Surrogate-model predictions

## RuAl(110) deposited on Pb-terminated tetragonal perovskite-type PbTiO3(100)
estimated r2SCAN+rVV10 results
remark: this method failed a lab check: a work of adhesion's change between two substrates
work of interfacial separation per unit area: 1.23 J/m²

## Pnma PtGe(011) on Cmcm YSi(010)
estimated r2SCAN+rVV10 results
interface separation energy: 2.13 J/m²